## Cd2TeSe (I-42d), F-for-Te substitution, in the growth that favours it most
ML-r²SCAN+rVV10 with HSE06 band edges results
remark: further charges may be stable
defect formation energy E^f for a mid-gap Fermi level: 1.02 eV

## Sn3BeAl intermetallic (P212121), (110) face
ML-DFT-r2SCAN results
surface energy σ: 0.66 J m⁻²

## GaP/In0.4375Al0.4375Ga0.125As0.0625P0.9375, pseudomorphic on GaP(001)
ML-HSE06 + SOC results
remark: this method failed a lab check
valence band offset (first layer relative to the second layer): 0.02 eV

## CaMgGe (calcium magnesium germanide) (Pnma), Ga-for-Ge substitution
ML-DFT-HSE06 results
remark: further charges may be stable
(0/−) charge transition level above the VBM: 0.02 eV